Machine-learning estimates, not calculations

ZrTe2(0001)/BaI2(001) interface by ML-estimated r2SCAN+rVV10 (remark: this method failed a lab check: work of separation) → separation work 0.2 J/m^2
NbP(001)/FeBO3(10-14) interface by ML-estimated r2SCAN+rVV10 (remark: this method failed a lab check: work of separation) → separation work 2.7 J/m^2
BaAu2O4(101)/MgF2(110) interface by ML-estimated r2SCAN+rVV10 → separation work 0.8 J/m^2
Fd-3m TiW(100) [bcc (100)] on F-43m Li2AgSb(110) by ML-estimated r2SCAN+rVV10 (remark: this method failed a lab check: work of separation) → separation work 2 J/m^2
TiSi2(010) [Fddd]/Ti3AlC2(0001) interface by ML-estimated r2SCAN+rVV10 → separation work 3.8 J/m^2
F-43m BeSe(100) on Fm-3m NaI(100) by ML-estimated r2SCAN+rVV10 → separation work 0.4 J/m^2
Cu3Au(110)/Cr5B3(101) interface by ML-estimated r2SCAN+rVV10 → separation work 3.9 J/m^2
Ca(001) on HfGeO4(001) (scheelite structure) by ML-estimated r2SCAN+rVV10 (remark: this method failed a lab check: a work of adhesion's change between two substrates) → ideal work of separation (W_sep) 2.8 J/m^2
Pt2Si(112)/PdF4(110) interface by ML-estimated r2SCAN+rVV10 (remark: this method failed a lab check: work of separation) → separation work 2.6 J/m^2
Fe(100)/WB(001) interface by ML-estimated r2SCAN+rVV10 → separation work 5 J/m^2
ZrRh3(110)/V3Sn(110) interface by ML-estimated r2SCAN+rVV10 → separation work 6.2 J/m^2
CdTe(100)/Sr4As2O(001) interface by ML-estimated r2SCAN+rVV10 → separation work 0.8 J/m^2
P-3m1 MgBe2N2(10-11) on Fm-3m CaS(100) by ML-estimated r2SCAN+rVV10 → separation work 0.5 J/m^2
Cmcm YBO3(100) on I41/amd HfSiO4(101) by ML-estimated r2SCAN+rVV10 → separation work 2.4 J/m^2
monoclinic MoO2(100)/ZnAs(001) interface by ML-estimated r2SCAN+rVV10 (remark: this method failed a lab check: work of separation) → separation work 0.7 J/m^2
TaIr3(100)/HoTl(110) interface by ML-estimated r2SCAN+rVV10 → separation work 4.1 J/m^2
P-62m TaN(10-10) on Pm-3m LaPd3(100) by ML-estimated r2SCAN+rVV10 → separation work 3.4 J/m^2
Re(10-11)/RbAlF4(100) interface by ML-estimated r2SCAN+rVV10 (remark: this method failed a lab check: work of separation) → separation work 0.5 J/m^2
Fm-3m Pd(111) on F-43m ZnSe(111)B by ML-estimated r2SCAN+rVV10 (remark: this method failed a lab check: work of separation) → separation work 1.6 J/m^2
Nd2O2S(0001)/K2PtS2(011) interface by ML-estimated r2SCAN+rVV10 → separation work 0.5 J/m^2
AgMg(110)/TaN-terminated TaN(10−11) (tungsten carbide type) interface by ML-estimated r2SCAN+rVV10 (remark: this method has passed no lab check, and failed one on pairs that react) → ideal work of separation (W_sep) 2.4 J/m^2
La(111)/ZrO2-terminated cubic perovskite-type BaZrO3(001) interface by ML-estimated r2SCAN+rVV10 (remark: this method failed a lab check: a work of adhesion's change between two substrates) → ideal work of separation (W_sep) 1.7 J/m^2
MoB(001)/cubic TaN(100) interface by ML-estimated r2SCAN+rVV10 → separation work 4.6 J/m^2
cubic C(111)/ZrSiO4(100) interface by ML-estimated r2SCAN+rVV10 → separation work 1.7 J/m^2